Sm3Au3Bi4 [I-43d]; ML-r²SCAN+rVV10; formation energy with spin-orbit coupling: -0.8 eV/atom
Ru2CrGe [P4/mmm]; ML-r2SCAN; formation energy with spin-orbit coupling: -0.2 eV/atom
Ba6Zn2P [P21/c]; ML-r2SCAN; formation energy with spin-orbit coupling: -0.4 eV/atom
HfIn2Si3 [I4/mmm]; ML-r2SCAN; formation energy with spin-orbit coupling: 0.0 eV/atom